Properties predicted by machine learning for real and hypothetical materials (not first-principles results):

We ran ML-DFT-r2SCAN on Ba3Sr2Cd4Mg3Si6O24 in P3 and found that its m_h is 7.0 m_0.

When a (001) slab of PtSO3 in P-1 (from the bulk band edges) is calculated with ML-r2SCAN+rVV10, the ionization potential (IP) is 5.94 eV.

We ran ML-DFT-r2SCAN on Zn5Ho4Ge6 in Cmc21 (remark: without LO-TO splitting) and found that its maximum zone-center phonon frequency (no LO-TO splitting) is 244 cm-1.

We ran an ML model of a dielectric-dependent hybrid + SOC on the junction between KSb0.5Nb0.5O3 and LaSc0.75Y0.25O3, (001) orientation, at the in-plane lattice constant of PbZr0.5Sn0.5O3 (remark: this method failed a lab check) and found that its conduction band offset E_c(second layer) − E_c(first layer) is 2.32 eV.

We ran ML-DFT-r2SCAN on the Bi–Ti exchange defect in TiBi2O5 in Cmc21 (charge: 0) and found that its E_f (close antisite pair) is 1.71 eV.

When the junction between strontium stannate and SrZr0.75Ge0.25O3, (001) orientation, at the in-plane lattice constant of NdScO3 is calculated with an ML model of a dielectric-dependent hybrid + SOC (remark: this method failed a lab check), the conduction band offset E_c(second layer) − E_c(first layer) is 1.95 eV.

We ran ML-DFT-HSE06 on Zn5Re2N8 in P-4 and found that its estimated VBM–CBM gap is 2.14 eV.

When the junction between β-Al0.25In0.25Ga1.5O3 and β-Al0.5In0.5GaO3, (−201) orientation, at the in-plane lattice constant of β-Al0.5Ga1.5O3 is calculated with an ML model of a dielectric-dependent hybrid + SOC (remark: this method failed a lab check), the conduction band offset E_c(second layer) − E_c(first layer) is -0.04 eV.